These calculated values have been blurred a little, so none is exact.

Evaluating the migration barrier in the (0 0 1) plane for interstitial Br diffusion in tetragonal GaInAs2 (#115, ordered zinc-blende, 1+ charge state) with approximate r2SCAN gives 1.0 eV.
The predicted binding energy Eb for neutral defects (positive if bound) for a complex of a Hf substitutional on In and F in an interstitial position (Hf_{In}–F_{i}) in monoclinic ZnGaInO4 (#10, modeled as an ordered alloy) (remark: Hf_In–F_i can rearrange into a lower defect; F_i can rearrange into a lower defect), using approximate HSE06, is about 2.07 eV.
The migration barrier in the (0 0 1) plane for interstitial In diffusion in trigonal La2O3 (#164, hexagonal, 1+ charge state), according to approximate r2SCAN, is 0.7 eV.
The approximate r2SCAN+rVV10 prediction for the rigid work of separation of the RuAl (110)–single-layer GeSe interface (remark: the sheet didn't stay whole) is about 3.53 J/m².
For a system consisting of a complex of a Ge substitutional on La and a N substitutional on O (GeLa–NO) in A-type La2O3 (remark: the host may rearrange around Ge_La–N_O(-2); some electrons of Ge_La–N_O(-4) may be the host's own), the approximate PBE0 transition level (-2/-4) above Ev is about 4.69 eV.
Approximate HSE06 puts the donor level (+1/0) below Ec for Ti on Ga's site in β-Ga2O3 (C2/m) at about 0.25 eV.
The approximate r2SCAN functional places the interfacial segregation energy relative to bulk In0.5Al0.5As for a substitutional S impurity (As or P site) at the In0.5Al0.5As/InP(001) interface (2D concentration of 1.43×10¹⁴ atoms per cm²) at about -0.08 eV.
Modelling In in place of Al or Ga at the interface of AlN on GaN(0001) (0.71×10¹⁴ per cm²) with approximate r2SCAN, one finds that the interfacial segregation energy relative to bulk AlN is 0.01 eV.
According to approximate HSE06, the binding energy Eb for neutral defects (positive if bound) for a complex of a Ga substitutional on Al and an O vacancy (GaAl–VO) in theta-Al2O3 (#12) equals 1.49 eV.
For the E_seg at the most stable site for the Ir host with S solute at T = 650 K, the approximate r2SCAN value is about -2.13 eV.
Estimated binding energy Eb for n-type limit, EF = Ec (positive if bound) for a complex of a Na substitutional on Zn and a Si substitutional on Zn (NaZn–SiZn) in ZnO (remark: a level of Na_Zn may be missing) (approximate HSE06): about 1.26 eV.
The approximate r2SCAN+rVV10 with HSE06 band edges number for the VBM of the bottom layer relative to the top layer of a BiITe/GaS van der Waals heterostructure (remark: this method failed a lab check: barrier for holes) is -1.4 eV.
For a complex of a Si substitutional on Al and a Te substitutional on As (SiAl–TeAs) in AlAs, the metastable double donor level (+2/+1) above Ev at the approximate r2SCAN level of theory is 1.98 eV.
System: Cu_i at the Al0.5Ga0.5As/GaAs(001) heterointerface (2D concentration of 1.56×10¹⁴ atoms per cm²); functional: approximate HSE06; interfacial segregation energy relative to bulk GaAs: -0.21 eV.
